Estimates for ideal, clean interfaces

Formula & Functional & Remark & Ideal work of separation [J/m²] \\
\hline
P63/mmc Hf(0001) on F-43m GaN(110) & ML-r²SCAN+rVV10 & this method failed a lab check: work of separation & 3.6 \\
YZn(110)/Pt$_{2}$Si(101) & ML-r²SCAN+rVV10 & - & 3.4 \\
Pt$_{2}$Si(112)/Li$_{2}$CeP$_{2}$(0001) & ML-r²SCAN+rVV10 & this method failed a lab check: work of separation & 1.4 \\
ErMg(110)/LaRu$_{2}$(100) & ML-r²SCAN+rVV10 & - & 3.1 \\
Ta(110)/GdSb(100) & ML-r²SCAN+rVV10 & - & 3 \\
MoP$_{2}$(010)/GdAlO$_{3}$(001) & ML-r²SCAN+rVV10 & this method failed a lab check: work of separation & 0.7 \\
R-3c LaCuO3(11-20) on P-62m TaN(10-11) & ML-r²SCAN+rVV10 & - & 4.3 \\
MnF$_{2}$(100)/MoSe$_{2}$(0001) & ML-r²SCAN+rVV10 & - & 0.3 \\
I4/mcm Ta2Ni(110) on I41/amd ScPO4(110) & ML-r²SCAN+rVV10 & this method failed a lab check: work of separation & 1.7 \\
P4/nmm ZrSiS(001) on I4/m Nb4N5(001) & ML-r²SCAN+rVV10 & - & 1.1 \\
Pnma Cr3C2(001) on Aem2 Ta3S2(010) & ML-r²SCAN+rVV10 & - & 1.7 \\
I4/mmm TiAl3(112) on P21/c Bi2O3(010) & ML-r²SCAN+rVV10 & this method failed a lab check: work of separation & 1.3 \\